* melt-quenched amorphous (HfO2)0.83(B2O3)0.135(Y2O3)0.035: ML-r2SCAN+rVV10 (remark: a learned potential made the glass) Young's modulus of elasticity 131 GPa